compound  symmetry  case  theory  E_vac − E_VBM [eV]
BeMgN4SiSn  Pc  (110) slab  ML-DFT (r2SCAN)  4.89